Surrogate-model predictions

Task: estimate the surrogate hybrid DFT (HSE06) result for a P–Ta defect pair (P_O–Ta_Hf) in HfO2 in Pca21 (remark: shallow levels aren't counted).
Answer: transition level above valence band (+6/+4) 1.83 eV

Task: estimate the estimated hybrid DFT (HSE06) result for a Ge–Se defect pair (Ge_La–Se_O) in hexagonal La2O3 in P-3m1 (remark: shallow levels aren't counted).
Answer: transition level above valence band (+3/+1) 1.54 eV

Task: estimate the ML-estimated hybrid DFT (HSE06) result for a Zr–Fe defect pair (Zr_Ga–Fe_i) in monoclinic Ga2O3.
Answer: binding energy (positive if they attract) (Zr_Ga(+1) + Fe_i(0) → Zr_Ga–Fe_i(+1)) 0.11 eV

Q: What does surrogate hybrid DFT (HSE06) give for B on Zr's site next to Mg on Zr's site in HfZrO4 in Pc (an ordered alloy) (remark: shallow levels aren't counted)?
A: The transition level above valence band (-3/-5) is 5.55 eV.

Q: What does surrogate hybrid DFT (HSE06) give for a Ca–C defect pair (Ca_Ga–C_i) in GaN (remark: shallow levels aren't counted)?
A: The transition level above valence band (0/-1) is 2.37 eV.

Q: What does ML-estimated hybrid DFT (HSE06) give for a S–Cu defect pair (S_Si–Cu_i) in Si?
A: The binding energy (positive if they attract) (S_Si(0) + Cu_i(0) → S_Si–Cu_i(0)) is 1.14 eV.

Q: What does surrogate DFT (r2SCAN) give for diffusion of C-site As via C vacancies in 4H-SiC in P63mc (charge state -2)?
A: The migration barrier is 3.43 eV.

Task: estimate the ML-predicted hybrid DFT (HSE06) result for a Be–Sc defect pair (Be_Al–Sc_Al) in AlN.
Answer: binding energy (positive if they attract) (Be_Al(-1) + Sc_Al(0) → Be_Al–Sc_Al(-1)) 0.1 eV

Task: estimate the ML-hybrid DFT (HSE06) result for a N–K defect pair (N_C–K_i) in cubic diamond (C) (remark: shallow levels aren't counted).
Answer: transition level above valence band (+1/0) 2.76 eV

Task: estimate the ML-predicted hybrid DFT (HSE06) result for a Nb–Ni defect pair (Nb_B–Ni_i) in h-BN in P63/mmc.
Answer: binding energy (positive if they attract) (Fermi level at mid-gap) 1.65 eV

Task: estimate the surrogate DFT (r2SCAN) result for Mn migration by the vacancy mechanism in Al2O3 in R-3c (corundum, on Al's site, paired with a vacancy of Al, charge -3).
Answer: migration barrier 2.51 eV